In place of calculations or measurements, all entries below give a machine-learned model's estimate of what the named method would yield. Some random noise has been added.

The entry for the Hf_i defect at the junction of V₃Pt (relaxed from COD 1538794) and Si(111) (remark: an idealized interface) records the ML-estimated DFT (r2SCAN) bulk-to-interface segregation energy as -2.4 eV.
Result for the Li_i defect attached to a vacancy whose nearest neighbours include one Se in α-Ge, ML-estimated hybrid DFT (HSE06) level, interstitial detachment energy (cost of moving the added interstitial far from the cluster, all species neutral): 2.1 eV.
For a system consisting of a single S atom replacing Ge at the interface between La₅Si₃ (relaxed from COD 1531377) and Ge(001) (remark: an idealized interface), the ML-estimated DFT (r2SCAN) bulk-to-interface transfer energy (dopant energy at the best interface site minus that in the semiconductor) is -3.85 eV.
According to ML-estimated hybrid DFT (HSE06), the binding energy of the added interstitial for germanium containing the Co_i defect attached to a complex of one vacancy and one Sn on adjoining lattice sites (remark: all defects neutral) equals 2.87 eV.
Next is Li on Ge's site next to Zn on Ge's site in alpha-quartz GeO2 (P3121), where ML-estimated hybrid DFT (HSE06) puts the complex binding energy (isolated defects minus complex) for neutral pair from neutral constituents at 3.36 eV.
For the S_i defect sitting between the amorphous Ta₀.₆Si₀.₄O₂.₃ film and the Si(001) surface (remark: an idealized interface; a learned potential made the glass), the segregation energy (energy change on moving the dopant from inside the semiconductor to its most stable interface site) expected from ML-estimated DFT (r2SCAN) is -1.7 eV.
With exchange and correlation described by ML-estimated DFT (r2SCAN), the bulk-to-interface transfer energy (dopant energy at the best interface site minus that in the semiconductor) for interstitial Zr at an interface site in the Pb/SiGe(001) stack (remark: an idealized interface) is about -1.3 eV.
ML-estimated DFT (r2SCAN) dopant segregation energy for a substitutional Te atom at the interface of Zr₃Ga₂ (relaxed from COD 1522710) on Si(001) (remark: an idealized interface): about -2.0 eV.
The predicted relaxed separation work for the Cr(110)-on-Si₂N₂O(010) interface carrying 8.1 atoms of O per square nanometre (remark: this method failed its lab check), using ML-estimated r2SCAN+rVV10, is 1.7 J/m².
The entry for Ti(0001) on ZnF₂(100) with a sheet density of 1.1e15 Mg atoms per cm² where the two meet (remark: not checked against measurements) records the ML-estimated DFT (r2SCAN) relaxed work of separation (cost per unit area of detaching the film, with the impurity on the more favourable face) as about 1.7 J/m².
The entry for an interstitial Nb atom at the boundary between Si(110) and a film of Mo (remark: an idealized interface) records the ML-estimated DFT (r2SCAN) interface segregation energy (lowest-energy interface site minus semiconductor bulk site) as -2.9 eV.
